In0.5Ga0.5As0.8125P0.1875/Cd0.25Mg0.75S0.6875Te0.3125 on InP(001)
functional: ML-HSE06 + SOC
remark: this method failed a lab check
Ev(In₀.₅Ga₀.₅As₀.₈₁₂₅P₀.₁₈₇₅) - Ev(Cd₀.₂₅Mg₀.₇₅S₀.₆₈₇₅Te₀.₃₁₂₅): 0.82 eV

Ag3SnF7 (space group Cm)
functional: ML-DFT-r2SCAN
electron effective mass m*: 0.51 mₑ

V2C on diamond(110)
functional: ML-DFT-r2SCAN
interfacial energy γ: 4.05 J m⁻²

Sr₄Zn₆GaPd (space group R3m)
functional: ML-DFT-r2SCAN
shear modulus μ: 19.4 GPa

Si channel with an amorphous Pr₀.₆Al₀.₄O₁.₅ dielectric
functional: ML-r2SCAN with hybrid band edges
remark: a learned potential made the glass; this method failed a lab check; 4f levels left out
conduction band offset (Pr₀.₆Al₀.₄O₁.₅ relative to Si): 1.88 eV

ScCu2Ru (space group Fm-3m)
functional: ML-r2SCAN, quasi-harmonic to first order
direction-averaged linear expansion coefficient αL(300 K) computed with the r2SCAN functional: 12.5 ppm/K

Li(110) on bixbyite-type In₂O₃(110)
functional: ML-r2SCAN+rVV10
remark: this method failed a lab check
work of separation: 2.54 J m⁻²

TaScS (space group R3̄m)
functional: ML-r2SCAN+rVV10, quasi-harmonic to first order
direction-averaged linear expansion coefficient αL(300 K) computed with the r2SCAN functional: 7.8 ppm/K

Na₂Sr(O₂)₂ (space group I4̄2d)
functional: ML-DFT-r2SCAN
ΔEf: -1.53 eV atom⁻¹

silver antimonate (space group Cmcm), temperature: 300
functional: ML-DFT-r2SCAN
r2SCAN-BTE orientationally averaged lattice thermal conductivity at 300 K in the isotopically pure limit: 5.2 W/m-K

MgGa₂Sn₂ (space group P4/mbm)
functional: ML-DFT-r2SCAN
shear modulus μ: 9.9 GPa

Mn₂Ni₅Ge(112) surface (space group P4/mmm)
functional: ML-DFT-r2SCAN
electron work function: 4.75 eV